# Output of a DFT surrogate for materials that may not exist (not calculations)

P-3m1 TiSe2(0001) on R-3m Ca2PI(0001) was studied in ML-r2SCAN+rVV10 with HSE06 band edges (remark: this method failed a lab check), where its electron barrier height equals 1.89 eV.

Within ML-r2SCAN+rVV10 with HSE06 band edges, hexagonal GaN (10-10) covered by hexagonal Tl (10-11) (remark: this method failed a lab check) is found to have an electron barrier height of 1.24 eV.

Within ML-r2SCAN+rVV10 with HSE06 band edges, cubic BaSe (100) covered by orthorhombic ZrTe5 (021) (remark: this method failed a lab check) is found to have an electron barrier height of 1.79 eV.

Within ML-r2SCAN+rVV10 with HSE06 band edges, P-3m1 TiTe2(0001) on Pnma YFeO3(110) (remark: this method failed a lab check) is found to have an electron barrier height of 1.87 eV.

Within ML-r2SCAN+rVV10 with HSE06 band edges, tetragonal CuPN2 (101) covered by hexagonal YCu5 (10-10) (remark: this method failed a lab check) is found to have an electron barrier height of 1.89 eV.

Within ML-r2SCAN+rVV10 with HSE06 band edges, cubic ZnS (100) covered by tetragonal CuAl2 (101), lattice match 2 (remark: this method failed a lab check) is found to have an electron barrier height of 1.52 eV.

Within ML-r2SCAN+rVV10 with HSE06 band edges, P42/mnm TaO2(100) on Fdd2 PtF4(110) (remark: this method failed a lab check) is found to have an electron barrier height of 1.30 eV.

Fm-3m TiN(100) on F-43m YNiSb(110) was studied in ML-r2SCAN+rVV10 with HSE06 band edges (remark: this method failed a lab check), where its electron barrier height equals 0.28 eV.

Within ML-r2SCAN+rVV10 with HSE06 band edges, rhombohedral NaInSe2 (10-14) covered by cubic Cu (100) (remark: this method failed a lab check) is found to have an electron barrier height of 0.02 eV.

orthorhombic GeSe (100) covered by orthorhombic Pd3B (010) was studied in ML-r2SCAN+rVV10 with HSE06 band edges (remark: this method failed a lab check), where its electron barrier height equals 0.62 eV.

Within ML-r2SCAN+rVV10 with HSE06 band edges, cubic Cu3TaS4 (110) covered by hexagonal V2GaC (0001) (remark: this method failed a lab check) is found to have an electron barrier height of 0.98 eV.

Within ML-r2SCAN+rVV10 with HSE06 band edges, orthorhombic CsS (011) covered by hexagonal LaGa2 (10-12) (remark: this method failed a lab check) is found to have an electron barrier height of 0.70 eV.

Within ML-r2SCAN+rVV10 with HSE06 band edges, tetragonal Cu2ZnSiTe4 (001) covered by cubic VN (100) (remark: this method failed a lab check) is found to have an electron barrier height of 0.30 eV.

Within ML-r2SCAN+rVV10 with HSE06 band edges, monoclinic La2Si2O7 (011) covered by cubic LaMg (110) (remark: this method failed a lab check) is found to have an electron barrier height of 2.05 eV.

Within ML-r2SCAN+rVV10 with HSE06 band edges, I4/mmm Hf3Te2(001) on I41/amd ThSiO4(100) (remark: this method failed a lab check) is found to have an electron barrier height of 2.94 eV.

Within ML-r2SCAN+rVV10 with HSE06 band edges, SiO2 (001) [P41212] covered by cubic Al (111) (remark: this method failed a lab check) is found to have an electron barrier height of 2.97 eV.

Within ML-r2SCAN+rVV10 with HSE06 band edges, rhombohedral CdCl2 (0001) covered by cubic Al (100) (remark: this method failed a lab check) is found to have an electron barrier height of 0.46 eV.

Within ML-r2SCAN+rVV10 with HSE06 band edges, monoclinic ZrO2 (110) covered by cubic CoSi2 (111), lattice match 2 (remark: this method failed a lab check) is found to have an electron barrier height of 1.24 eV.

Within ML-r2SCAN+rVV10 with HSE06 band edges, SnSe (010) [Cmcm] covered by trigonal PtSe2 (0001) (remark: this method failed a lab check) is found to have an electron barrier height of 0.54 eV.

Within ML-r2SCAN+rVV10 with HSE06 band edges, trigonal BaMg2P2 (10-11) covered by cubic Nb3Ge (100) (remark: this method failed a lab check) is found to have an electron barrier height of 0.21 eV.

Within ML-r2SCAN+rVV10 with HSE06 band edges, monoclinic PrNbO4 (110) covered by trigonal Ta2C (0001) (remark: this method failed a lab check; 4f levels left out) is found to have an electron barrier height of 1.08 eV.

Within ML-r2SCAN+rVV10 with HSE06 band edges, monoclinic HfSe3 (001) covered by cubic K (100) (remark: this method failed a lab check) is found to have an electron barrier height of 0.18 eV.

Within ML-r2SCAN+rVV10 with HSE06 band edges, tetragonal BiOF (001) covered by orthorhombic Ir3Si4 (100) (remark: this method failed a lab check) is found to have an electron barrier height of 0.27 eV.

Within ML-r2SCAN+rVV10 with HSE06 band edges, Pm-3m NdZn(110) on Fm-3m SnTe(111) (remark: this method failed a lab check; 4f levels left out) is found to have an electron barrier height of 0.11 eV.